Estimated by a model fitted to DFT

| crystal | symmetry | system | method | remark | result |
|---|---|---|---|---|---|
| 4H-SiC | - | boron–hydrogen complex (B_{C}–H_{Si}) | ML-HSE06 | - | E_bind (Fermi energy at the conduction band edge, positive means attraction) -0.63 eV |
| monoclinic HfO2 | P21/c | As on Hf's site next to interstitial Ni | surrogate HSE06 | shallow levels aren't counted | (3+/2+) CTL above the VBM 2 eV |
| wurtzite BeO | - | arsenic–yttrium complex (As_{Be}–Y_{Be}) | ML-estimated HSE06 | shallow levels aren't counted | (2+/0) CTL above the VBM 5.15 eV |
| α-quartz SiO2 | P3221 | Ge on Si's site next to Li on Si's site | ML-predicted HSE06 | - | E_bind ((Ge_{Si}–Li_{Si})[1-] formed from Ge_{Si}[0] + Li_{Si}[1-], positive means attraction) 0.49 eV |